compound	space group	method	E<sub>form</sub> [eV per atom]
HoIrZn3	C2/m	ML-r²SCAN	-0.51
Th<sub>3</sub>CoPd<sub>2</sub>	P2<sub>1</sub>/m	ML-r²SCAN	-0.54
Mg<sub>2</sub>Mn<sub>3</sub>Ir	Cmcm	ML-r²SCAN	-0.22
Hg<sub>8</sub>Mg<sub>7</sub>PdO<sub>16</sub>	P-6m2	ML-HSE06	-1.35
RhNbO<sub>4</sub>	Cc	ML-r²SCAN	-2.05
Li<sub>3</sub>LaNi<sub>13</sub>Ge<sub>11</sub>Rh	P-3m1	ML-r²SCAN	-0.37
V<sub>6</sub>AgCa	Pm-3	ML-r²SCAN	0.22
TeVSi<sub>3</sub>	R-3m	ML-r²SCAN	-0.17
BaYMnSe<sub>4</sub>	P-1	ML-r2SCAN+rVV10	-1.71
Zr<sub>3</sub>Cu<sub>6</sub>In<sub>2</sub>	Im-3m	ML-r²SCAN	-0.20
AgYbF4	P-1	ML-r2SCAN+U	-3.15
Sc<sub>4</sub>Mg<sub>3</sub>Rh	P4/mmm	ML-r²SCAN	-0.29